* orthorhombic Rb₄HCl₃ (No. 65): ML-r2SCANh E_form -1.73 eV atom⁻¹
* cubic Mg₂IrZn (No. 215): ML-r2SCAN+rVV10 E_form -0.28 eV atom⁻¹
* tetragonal Ru₇AsP₃ (No. 139): ML-r²SCAN E_form -0.42 eV atom⁻¹
* cubic Pr₃YN₄ (No. 217): ML-rev-vdW-DF2 E_form -1.55 eV atom⁻¹
* Ag2CrSe3 (Imm2): ML-r2SCAN+rVV10 E_form -0.27 eV atom⁻¹
* tetragonal Zr₅SbAuSe₅S₄ (No. 129): ML-r²SCAN E_form -1.40 eV atom⁻¹
* hexagonal LuAgSi (No. 189): ML-r²SCAN E_form -0.60 eV atom⁻¹
* Ca3Au2Ga (P4/mmm): ML-r²SCAN E_form -0.70 eV atom⁻¹
* BaNaCdFeO4 (C2/c): ML-r²SCAN E_form -1.91 eV atom⁻¹
* Rb2LiVO4 (I-4): ML-r²SCAN E_form -2.41 eV atom⁻¹
* orthorhombic CeAsS (No. 62): ML-r²SCAN E_form -1.83 eV atom⁻¹
* trigonal Ba₆NiPt (No. 163): ML-r²SCAN E_form -0.25 eV atom⁻¹